Machine-learning estimates, not calculations

Task: estimate the ML-estimated HSE06 result for Sb in place of one Si atom beside Hf substituting for Si in zinc-blende SiGe (an ordered alloy).
Answer: binding energy (positive if they attract) (Fermi level at the conduction band's bottom) -0.03 eV

Task: estimate the estimated HSE06 result for tungsten substituting for indium paired with a lithium interstitial in bixbyite In2O3 (Ia-3).
Answer: neutral complex dissociation energy -0.61 eV

Q: What does estimated HSE06 give for a complex of copper substituting for zirconium and magnesium at a zirconium site in monoclinic ZrO2 (P21/c)?
A: The binding energy, neutral complex from neutral partners is 1.09 eV.

Q: What does ML-HSE06 give for Li in place of one Cu atom paired with interstitial H in cuprite Cu2O?
A: The binding energy (positive if they attract) (Fermi level at mid-gap) is 0.18 eV.

Q: What does ML-predicted HSE06 give for an extra, interstitial N atom beside a missing Ga atom in β-Ga2O3 (C2/m)?
A: The fixed-charge binding energy for v_Ga(-3) + N_i(+1) → v_Ga–N_i(-2) is 2.8 eV.

Q: What does ML-estimated HSE06 give for the Zn vacancy beside a Ca atom occupying a Ga site in crystalline InGaZnO4, with Ga and Zn ordered in rows?
A: The energy released by the reaction Ca_Ga(-1) + v_Zn(+1) → Ca_Ga–v_Zn(0) is 1.09 eV.

Q: What does ML-predicted HSE06 give for the V_O-Li_i complex in monoclinic HfO2?
A: The charge-neutral pair binding energy is 1.35 eV.

Q: What does ML-predicted HSE06 give for substitutional tin on the germanium sublattice beside molybdenum replacing a germanium atom in diamond-cubic Ge (Fd-3m)?
A: The fixed-charge binding energy for Mo_Ge(+1) + Sn_Ge(0) → Mo_Ge–Sn_Ge(+1) is 0.1 eV.

Q: What does surrogate HSE06 give for O at a C site next to a Sc atom occupying a C site in diamond?
A: The binding energy evaluated at the conduction band's bottom is 3.53 eV.

Q: What does ML-estimated HSE06 give for Ge on the Si sublattice immediately neighbouring As substituting for Si in silicon?
A: The binding energy of the complex formed via As_Si(+1) + Ge_Si(0) → As_Si–Ge_Si(+1) is -0.01 eV.

Task: estimate the ML-estimated HSE06 result for the W-on-Ga substitution next to Ca at a site normally held by Ga in α-GaN.
Answer: binding energy for all-neutral constituents 3.11 eV

Q: What does ML-HSE06 give for N substituting for O next to a Cr atom at an interstitial site in α-quartz SiO2?
A: The binding energy (attraction positive) for N_O(0) + Cr_i(+1) → N_O–Cr_i(+1) is 2.67 eV.

Q: What does ML-HSE06 give for the Lu_Ca-Ca_i complex in fluorite CaF2?
A: The stabilization energy of the pair in Lu_Ca(-1) + Ca_i(+1) → Lu_Ca–Ca_i(0) is 1.31 eV.

Q: What does ML-estimated HSE06 give for As on the Sc sublattice and La on the Sc sublattice on neighbouring sites in bixbyite Sc2O3?
A: The complex binding energy, As_Sc(-4) + La_Sc(0) → As_Sc–La_Sc(-4) is 0.59 eV.

Q: What does ML-predicted HSE06 give for Sr on Al's site next to interstitial H in corundum (Al2O3)?
A: The fixed-charge binding energy for Sr_Al(+1) + H_i(+1) → Sr_Al–H_i(+2) is 0.38 eV.

Task: estimate the surrogate HSE06 result for Sn replacing a C atom beside Al at a Si site in 4H-SiC (P63mc).
Answer: complex binding energy, Al_Si(-1) + Sn_C(0) → Al_Si–Sn_C(-1) -0.12 eV